Estimated by a model fitted to DFT

When bcc Mo (110) grown on tetragonal Ta5Si3 (211) is calculated with surrogate r2SCAN+rVV10, the ideal work of separation is 4.84 J m-2. When D022 NbGa3 (112) grown on cubic ZrB12 (100) is calculated with surrogate r2SCAN+rVV10, the ideal work of separation is 3.26 J m-2. When cubic TaIr3 (100) grown on orthorhombic TiSi (110) is calculated with surrogate r2SCAN+rVV10, the ideal work of separation is 4.66 J m-2. We ran surrogate r2SCAN+rVV10 on cubic NiAl (110) grown on cubic ZnGa2O4 (100) (remark: this method failed a lab check: work of separation) and found that its ideal work of separation is 1.82 J m-2. When tetragonal V3B2 (100) grown on cubic TiPtGe (100) is calculated with surrogate r2SCAN+rVV10 (remark: this method failed a lab check: work of separation), the ideal work of separation is 4.99 J m-2. When Pm-3m ThTe(100) on Fd-3m LuIr2(100) is calculated with surrogate r2SCAN+rVV10, the ideal work of separation is 4.56 J m-2. We ran surrogate r2SCAN+rVV10 on P6/mmm LaZn5(0001) on Pa-3 RuTe2(111) (remark: this method failed a lab check: work of separation) and found that its ideal work of separation is 1.96 J m-2. We ran surrogate r2SCAN+rVV10 on trigonal MgBr2 (0001) grown on monoclinic Ga2Se3 (010) and found that its ideal work of separation is 0.16 J m-2. When hexagonal MgB2 (10-10) grown on tetragonal MgF2 (110) is calculated with surrogate r2SCAN+rVV10 (remark: this method failed a lab check: work of separation), the ideal work of separation is 0.86 J m-2. When the Sc (0001)/TaN-terminated Ta2N (10−11) interface is calculated with surrogate r2SCAN+rVV10 (remark: this method has passed no lab check, and failed one on pairs that react), the ideal work of separation is 3.48 J m-2. When B2 TiTc (110) grown on hexagonal Pm (0001) is calculated with surrogate r2SCAN+rVV10, the ideal work of separation is 3.21 J m-2. When fcc Rh (100) grown on tetragonal SrO2 (001) is calculated with surrogate r2SCAN+rVV10 (remark: this method failed a lab check: work of separation), the ideal work of separation is 2.38 J m-2. When the Ce (111)/SnO (001) interface is calculated with surrogate r2SCAN+rVV10 (remark: this method failed a lab check: a work of adhesion's change between two substrates), the ideal work of separation is 0.9 J m-2. When orthorhombic AuSn4 (010) grown on tetragonal TaP (001) is calculated with surrogate r2SCAN+rVV10, the ideal work of separation is 2.98 J m-2. We ran surrogate r2SCAN+rVV10 on cubic C (111) grown on tetragonal SrAu2O4 (110) and found that its ideal work of separation is 2.79 J m-2. We ran surrogate r2SCAN+rVV10 on FeB-type ZrGe (010) grown on rhombohedral CaCN2 (01-12) (remark: this method failed a lab check: work of separation) and found that its ideal work of separation is 1.4 J m-2.